Surrogate-model predictions

Compound & Theory & Remark & Ideal work of separation [J/m²] \\
\hline
ZrMo$_2$(110) on top of Te$_2$SO$_7$(010) & estimated r2SCAN+rVV10 & this method failed a lab check: work of separation & 1.49 \\
Hf(0001) on ZrC(110) (rock salt structure) & estimated r2SCAN+rVV10 & this method has passed no lab check, and failed one on pairs that react & 4.55 \\